Estimated by a model fitted to DFT

Formula	Method	Remark	Work of separation [J/m2]
Ca(111)/polar orthorhombic hafnia-type ZrO2(100)	surrogate r²SCAN+rVV10	this method failed a lab check: a work of adhesion's change between two substrates	1.68
hexagonal MnSb(10-10) grown on monoclinic As2S3(010)	surrogate r²SCAN+rVV10	this method failed a lab check: work of separation	0.85
tetragonal Rb2HgO2(001) grown on cubic RuSi(100)	surrogate r²SCAN+rVV10	-	0.37
trigonal CaCd2Sb2(0001) grown on cubic CdS(111)B	surrogate r²SCAN+rVV10	-	0.74
orthorhombic NbB(111) grown on rhombohedral Ca2PI(0001)	surrogate r²SCAN+rVV10	this method failed a lab check: work of separation	0.39
tetragonal Ca4As2O(001) grown on cubic CdTe(110)	surrogate r²SCAN+rVV10	-	0.68
fcc Ag(110) grown on hexagonal Zr5Ge3(10-10)	surrogate r²SCAN+rVV10	-	2.69
P-31m Ta2N(11-2-1) on P4/nmm ZrS(001)	surrogate r²SCAN+rVV10	-	1.82
Rh(111)/Ta-terminated Ta2B(001)	surrogate r²SCAN+rVV10	this method has passed no lab check, and failed one on pairs that react	6.09
tetragonal Ti5Te4(110) grown on orthorhombic Ag3Sn(021)	surrogate r²SCAN+rVV10	-	0.77
cubic RbCaF3(110) grown on monoclinic PbTi3O7(100)	surrogate r²SCAN+rVV10	-	0.62
hexagonal Tc(10-10) grown on cubic BP(100)	surrogate r²SCAN+rVV10	this method failed a lab check: work of separation	4.56